Compound & Space group & Functional & Remark & Estimated band gap [eV] \\
\hline
indium trifluoride & Pm$\bar{3}$m & an ML model of an optimally tuned hybrid & - & 9.49 \\
Ti4H2SeCl4 & I41/amd & ML-DFT-HSE06 & - & 1.29 \\
Sc$_{3}$Cr$_{3}$Cu$_{4}$Au$_{2}$S$_{16}$ & P4$_{2}$/m & ML-DFT-HSE06 & - & 0.03 \\
Mg$_{4}$Te$_{3}$Se & P$\bar{4}$m2 & ML-G0W0 with spin-orbit coupling & - & 3.72 \\
ZrV(PO$_{4}$)$_{3}$ & C2/c & ML-DFT-HSE06 & - & 2.71 \\
V$_{3}$PSe$_{3}$ & P6$_{3}$/m & ML-DFT-HSE06 & - & 0.07 \\
CaMo6S8 & R-3 & ML-DFT-HSE06 & - & 0.00 \\
PbBaGe$_{2}$Se$_{4}$ & Pm & ML-DFT-HSE06 & - & 1.31 \\
RaZn(CO3)F2 & P63/m & ML-DFT-HSE06 & - & 6.97 \\
PbS$_{4}$Ga$_{7}$ & P$\bar{3}$m1 & ML-DFT-HSE06 & - & 0.00 \\
Rb$_{4}$CaMg$_{2}$Cd$_{2}$F$_{14}$ & P4/mmm & ML-DFT-HSE06 & - & 6.76 \\
Mg$_{3}$SnO & R$\bar{3}$m & ML-DFT-HSE06 & - & 0.33 \\
H$_{2}$Pb$_{2}$S$_{3}$ & C2/c & ML-DD-RSH-CAM with spin-orbit coupling & - & 1.82 \\
Li$_{4}$V$_{5}$O$_{10}$ & P$\bar{1}$ & ML-DFT-HSE06 & - & 1.73 \\
Rb$_{2}$Ba$_{2}$Ga$_{4}$Ge$_{2}$Te$_{11}$S$_{4}$ & Pm & ML-DFT-HSE06 & - & 1.50 \\
DyCuIn & P-62m & ML-DFT-HSE06 & 4f levels left out & 0.00 \\